formula	space group	case	functional	formation energy [eV]
CrP4	C2/c	neutral Cr vacancy, Cr-rich	ML-r2SCAN	2.41
monoclinic Si1 Ta3	#12	neutral tantalum vacancy defect, under tantalum-rich conditions	ML-r2SCAN	2.77
rhombohedral Ca3 Ga2 Si8 Ta5	#166	neutral calcium vacancy defect, under calcium-rich conditions	ML-r2SCAN	2.58
triclinic B1 Ga7 O12	#2	neutral oxygen vacancy defect, under oxygen-rich conditions	ML-r2SCAN	4.30
orthorhombic Pd1 Si3	#59	neutral palladium vacancy defect, under palladium-rich conditions	ML-r2SCAN	2.48
orthorhombic O4 Rh2 Sr1	#38	neutral oxygen vacancy defect, under oxygen-rich conditions	ML-r2SCAN	3.00
VFeB	Pnma	neutral B vacancy, B-rich	ML-r2SCAN	2.78
MgGeO3	R-3	neutral Mg vacancy, Mg-rich	ML-r2SCAN	9.89
hexagonal In1 Pd1 Ti1	#189	neutral palladium vacancy defect, under palladium-rich conditions	ML-r2SCAN	1.96
rhombohedral As1 Ge1 Se3	#148	neutral selenium vacancy defect, under selenium-rich conditions	ML-r2SCAN+rVV10	1.18
SrCo2SbN	Cmcm	neutral N vacancy, N-rich	ML-r2SCAN	2.15
hexagonal Ge4 La1 N7 Sr1	#186	neutral nitrogen vacancy defect, under nitrogen-rich conditions	ML-r2SCAN	1.84